# Approximate values from a learned model for real and hypothetical materials (not first-principles results)

Task: estimate the ML-r2SCAN meta-GGA result for Au6RhPt2 (P-3m1).
Answer: elastic constant (C11) 258 GPa

Q: What does ML-r2SCAN meta-GGA give for tetragonal La1 Si1 Ti1 (P4/nmm)?
A: The elastic constant (C11) is 122 GPa.

Task: estimate the ML-r2SCAN meta-GGA result for tetragonal Ba2 O7 Si2 Zn1 (P-421m).
Answer: elastic constant (C11) 152 GPa

Q: What does ML-r2SCAN meta-GGA give for NiRh4CuPd2 (P4/mmm)?
A: The elastic constant (C11) is 323 GPa.